Predictions of a model fitted to DFT for real and hypothetical materials.

Compound & Symmetry & System & Theory & Remark & Result \\
\hline
Ge9Se2 & I41/amd & neutral Se vacancy, Se-rich & ML-DFT (r2SCAN) & - & defect formation energy 2.44 eV \\
amorphous Zn64Si28Ga8 oxide & - & - & ML-r²SCAN+rVV10 & a learned potential made the glass & density 4.41 g/cm³ \\